A fitted model's guesses:

Formula & Method & Remark & Interface separation energy [J m-2] \\
\hline
SrS(100) [Fm$\bar{3}$m]/HfO$_2$(100) [Pca2$_1$] & ML-r2SCAN+rVV10 & this method failed a lab check & 0.87 \\
Ba$_2$PbO$_4$(001) [I4/mmm]/CdSe(11$\bar{2}$0) [P6$_3$mc], lattice match 2 & ML-r2SCAN+rVV10 & this method failed a lab check & 0.65 \\